At the ML-r2SCAN meta-GGA level, Mg₅I₃ in I4/mcm (remark: probably metallic, and in good metals electrons carry most of the heat) shows a minimum lattice thermal conductivity of 0.356 W m-1 K-1. According to ML-r2SCAN+U shifted to the HSE06 gap, LiSrCrF₆ in P312 has a direct contribution to the absorption coefficient at 589 nm of 0.0 per μm. According to ML-r2SCAN+U, a neutral V_Li center in Li₃Ti₂MnAs₃O₁₅ in R3 (under lithium-rich conditions) has a net magnetic moment change Δμ of 0.67 Bohr magnetons. At the ML-r2SCAN+rVV10 level, Zn₂Nb₂Se₅ in P3 shows a total density of states (TDOS) at EF of 0.223 per eV per atom. According to ML-r2SCAN shifted to the HSE06 gap+SOC, CuPTeSe in R3m has an optical birefringence at 589 nm of 0.54. At the ML-r2SCAN meta-GGA level, La₆RhPt₂Pd in R3 shows a lowest plasma frequency ωp of 1.93 eV. At the ML-r2SCAN+U level, CaMnS2O7 in C2 shows a first-order pressure coefficient of the electronic gap of -2 meV/GPa. According to ML-r2SCAN+rVV10 shifted to the HSE06 gap, SrBaLa₄S₈ in I4̄2m has a threshold energy for direct absorption of 1 per micrometer of 3.09 eV. According to ML-r2SCAN meta-GGA, Au₅Mn₇ in P3̄m1 has a current spin polarisation P of 37 %. At the ML-r2SCAN+U level, NbNiAtO₆ in P3̄1c shows a hole effective mass mh* in the (001) plane of 1.28 mₑ. According to ML-r2SCAN+rVV10, Be₂Cd₃In₂Ga₃S₅ in P1 has a F_vib including zero-point energy at 298 K of -20 meV/atom. At the ML-r2SCAN shifted to the HSE06 gap level, Fr₂PtSb₂ in Cmcm shows a predicted energy difference ΔE (absorption onset minus band gap) of 0.201 eV. At the ML-r2SCAN meta-GGA level, Zr₆W₁₆Ge₇ in Fm3̄m shows a bulk modulus −V(∂P/∂V) of 232 GPa. At the ML-r2SCAN+U level, K3Na2OsO6 in C2/m (at 300 K) shows a thermal-conductivity-weighted median phonon group velocity of 2.50 km/s. According to ML-r2SCAN meta-GGA, a neutral V_Fe center in ZrFeNi in Imma has a change in total supercell magnetisation on introducing a vacancy of -1.658 Bohr magnetons. According to ML-r2SCAN meta-GGA, a neutral V_Ni center in half-Heusler ZrNiSi has a change in total supercell magnetisation on introducing a vacancy of -0.001 Bohr magnetons. According to ML-r2SCAN+rVV10, BaTiZrSe₃ in P2₁/m has a ρ of 5.67 g cm⁻³. At the ML-r2SCAN+SOC level, SbBrCl6 in P-1 shows a spin splitting of the conduction band of 0.0 meV. According to ML-r2SCAN meta-GGA, Pd₅Sn in Fmmm has a quasi-static Q_LSPR (−ε1/ε2) at 633 nm of 0.51. At the ML-DFT (PBEsol) level, LiGe in Pnma shows a Young modulus of 66 GPa. According to ML-r2SCAN meta-GGA, Hf₄Zn₂Co₅Sb₅Ir₄ in P3m1 has an imaginary part of the dielectric constant due to interband transitions at 1.5 eV of 17.7. At the ML-r2SCAN+rVV10 with HSE06 band edges level, orthorhombic TlF(100) on top of tetragonal ZnF₂(100), lattice match 3 shows a CBO (film relative to the substrate) of 1.32 eV. According to ML-r2SCAN meta-GGA, Cr₃PdCu₁₂ in P4/mmm has a maximum sphere-projected spin moment of 3.37 Bohr magnetons. According to ML-r2SCAN meta-GGA, Ta₇TiCoCu₂ in Immm has an imaginary part of the dielectric constant due to interband transitions at 1.25 eV of 40.0.